Estimates for ideal, clean interfaces

ML-estimated r2SCAN+rVV10 gives Cmmm Ta5B6(010)/Fm-3m Ni(100) a work of separation of 5.75 J/m².
ML-estimated r2SCAN+rVV10 predicts that P6222 NbGe2(10-10)/I4/m Ti5Se4(100) has a work of separation of 1.46 J/m².